Estimated by a model fitted to DFT

- zinc-blende ZnTe, Sr_Zn bound to a nearest-neighbour Zn vacancy [-2]: ML-r2SCAN migration barrier 1.7 eV
- fluorite-type CoSi2, vacancy-assisted Br on Si sites (with V_Si): ML-estimated r2SCAN rate-limiting migration barrier 1.96 eV
- wurtzite ZnO, +2 state of vacancy-assisted C on O sites (with V_O): surrogate HSE06 kinetic barrier to long-range diffusion 1.77 eV
- LaAlO3 in R-3c, -1 state of As_i, rhombohedral: surrogate r2SCAN rate-limiting migration barrier 0.96 eV
- InP in F-43m, vanadium migration by the interstitial mechanism, zinc-blende, charge +1: ML-r2SCAN migration barrier 1.02 eV
- 4H-SiC, Ta_C-V_C pair in the +1 charge state: estimated r2SCAN migration energy 5.97 eV
- BAs, vacancy-mediated Ti_B (V_B partner) in charge state -1, zinc-blende: ML-predicted r2SCAN kinetic barrier to long-range diffusion 3.78 eV
- SiGe in F-43m, interstitial I diffusion, ordered zinc-blende, charge -1: surrogate HSE06 migration barrier 1.34 eV
- AlN in P63mc, Pt on interstitial sites in the +1 charge state, wurtzite: ML-estimated r2SCAN long-range migration barrier 1.1 eV
- ZnS in F-43m, Hf_Zn + V_Zn complex [-1], zinc-blende: ML-predicted r2SCAN long-range migration barrier 1.71 eV
- rhombohedral LiTaO3, Si interstitial in charge state +2: ML-estimated HSE06 migration barrier 1.35 eV
- Cu2O in Pn-3m, interstitial indium diffusion, cuprite, charge +1: estimated r2SCAN migration energy 0.48 eV
- orthorhombic YF3, +5 state of interstitial Sb: ML-estimated r2SCAN migration barrier 2.34 eV
- rock-salt TiN, vacancy-assisted Au on N sites (with V_N): ML-predicted r2SCAN kinetic barrier to long-range diffusion 3.72 eV
- ZrO2 in P21/c, interstitial Cu diffusion, monoclinic, charge 0: ML-predicted r2SCAN rate-limiting migration barrier 1.89 eV
- GaAs, Si_As bound to a nearest-neighbour As vacancy carrying total charge +2, zinc-blende: ML-estimated HSE06 hopping barrier for long-range diffusion 2.23 eV
- Si3N4 in P63/m, P_N-V_N pair with charge +3, β-phase: surrogate HSE06 diffusion barrier 3.79 eV
- bulk 2H-WS2, interstitial Re atoms with charge +2: estimated HSE06 migration barrier 1.4 eV
- GaN, 0 state of Re_int, wurtzite: ML-estimated r2SCAN migration barrier 1.19 eV
- wurtzite BeO, Ti on interstitial sites carrying total charge +2: ML-estimated r2SCAN rate-limiting migration barrier 1.68 eV
- rock-salt MgO, +1 state of the Sb_Mg–V_Mg complex: ML-r2SCAN migration barrier 3.33 eV
- θ-Al2O3, diffusing Nb interstitials, q = +5: ML-HSE06 energy barrier for diffusion (excluding formation) 2.25 eV
- germanium, Ge-site C with an adjacent Ge vacancy, q = -1: surrogate r2SCAN rate-limiting migration barrier 2.26 eV
- rock-salt ZrN, Zn on N moving with a neighbouring V_N: ML-predicted r2SCAN rate-limiting migration barrier 3.56 eV
- Y3Al5O12 in Ia-3d, C migration by the interstitial mechanism, garnet, charge +2: ML-predicted HSE06 rate-limiting migration barrier 1.37 eV
- SiO2, diffusing B interstitials in charge state +1, α-quartz: ML-predicted HSE06 kinetic barrier to long-range diffusion 1.6 eV
- GaSb in F-43m, interstitial Ti diffusion, zinc-blende, charge +2: surrogate r2SCAN migration barrier 1.23 eV
- ZnSe in F-43m, Si interstitial with charge -2, zinc-blende: estimated HSE06 migration energy 0.93 eV
- WSe2 in P63/mmc, interstitial Sn atom with charge +2, bulk 2H: surrogate HSE06 rate-limiting migration barrier 1.54 eV
- monoclinic hafnium(IV) oxide, interstitial vanadium diffusion, q = +5: surrogate DFT-r2SCAN migration barrier 2.15 eV
- CdTe in F-43m, Sb migration by the interstitial mechanism, zinc-blende, charge +3: ML-estimated r2SCAN migration enthalpy 1.01 eV
- litharge-type SnO, N atom at an interstitial site with charge -3: ML-predicted r2SCAN migration barrier 1.23 eV